Surrogate-model predictions (not calculations).

ML-DFT-HSE06 predicts that the (321) face of PbCuF₄ (I4/mcm, no. 140) (from the bulk band edges) has an ionization potential (IP) of 8.1 eV. ML-r²SCAN+rVV10 gives NaHO₃ (P2₁, no. 4) a G of 13 GPa. ML-r²SCAN and r²SCAN+rVV10 gives BaYAuSe₃ (Cmcm, no. 63) an electronic contribution to the dielectric constant of 7.3. ML-DFT-r2SCAN gives the (110) face of hafnium diphosphate (P1̄, no. 2) a surface formation energy of 0.7 J m⁻². ML-DFT-r2SCAN gives a neutral germanium vacancy (V_{Ge}) in inverse perovskite Sr₃GeO (Pnma, no. 62) (Ge-rich) a formation energy of 3.5 eV. ML-r²SCAN with HSE06's shift gives amorphous Hf77Si23 oxynitride with 45% N (remark: a learned potential made the glass; this method failed a lab check) an estimated optical band gap Eg from the Tauc plot of 3.6 eV. ML-DFT-r2SCAN predicts that Sr₃NpO₆ (C2/m, no. 12) has a me* of 22 m0. ML-DFT-HSE06 gives glassy S₀.₈₅Ga₀.₁₅ (remark: a learned potential made the glass) an estimated Eg (without band tails) of 2.4 eV. ML-r²SCAN+rVV10 gives La2GaOBrF (F-43m) a plasma energy of 2.2 eV. ML-r²SCAN+rVV10 predicts that the orthorhombic ZnSb(010)/cubic CdF₂(110) interface (remark: this method failed a lab check) has an interface separation energy of 0.8 J m⁻². ML-r²SCAN+rVV10 with HSE06 band edges gives a film of cubic InAs(111)A on tetragonal HgCdTe₂(100) [zincblende (110)], fit 2 a valence band offset Ev(film) − Ev(substrate) of 0.1 eV. ML-r²SCAN+rVV10 gives glassy gallium indium tin oxide (In/(Ga+In+Sn) = 0.08, Sn/(Ga+In+Sn) = 0.07) (remark: a learned potential made the glass) a ρ of 5.5 g/cm³. ML-DFT-HSE06 predicts that the (110) face of K₃AgIO₄ (P2, no. 3) (from the bulk band edges) has an ionization potential (IP) of 4.1 eV. ML-DFT-r2SCAN predicts that TaTiC (C2/m, no. 12) has a G of 99 GPa. ML-r²SCAN+rVV10 with HSE06 band edges predicts that the BaSO₄(001)–Fe(110) interface has a Schottky barrier Φn of 3.6 eV. ML-DFT-r2SCAN predicts that a neutral nitrogen vacancy (V_{N}) in Ta₃N₂ (Pbcn, no. 60) (N-rich) has a formation energy of 2.4 eV. ML-DFT-r2SCAN predicts that Hf₅IrZn₄ (P4/mmm, no. 123) has a plasma energy of 2.7 eV. ML-DFT-r2SCAN predicts that crystalline Al3Ta on amorphous Al2O3 with 4.5 O/nm² between them (remark: a learned potential made the glass; this method failed a lab check) has an effective work function of the metal on the dielectric of 3.6 eV. ML-r²SCAN+rVV10 with HSE06 band edges predicts that a hexagonal Ru(101̄1) contact on cubic Y₃Al₅O₁₂(100) (remark: this method failed a lab check) has a Schottky barrier Φn of 2.4 eV. ML-r²SCAN+rVV10 predicts that glassy Mg₀.₆₆Bi₀.₂₄In₀.₁O₁.₁₇ (remark: a learned potential made the glass) has a ρ of 5.4 g/cm³. ML-DFT-r2SCAN predicts that a neutral Se vacancy in BiLiPdSe3 (P212121) (Se-rich) has a formation energy of 1.8 eV. ML-r²SCAN with HSE06 band edges gives VSi2 on 3C-SiC(110) (remark: this method failed a lab check) a Schottky barrier Φn of 0.5 eV. ML-DFT-r2SCAN predicts that CuRu₂(P₂O₇)₂ (P1̄, no. 2) (remark: without LO-TO splitting) has a highest-frequency Γ mode without LO–TO splitting of 1181 cm⁻¹. ML-DFT-r2SCAN gives antimony dissolved at low concentration in elemental tin (I4₁/amd, no. 141) an enthalpy of solution from the pure element of 0.2 eV.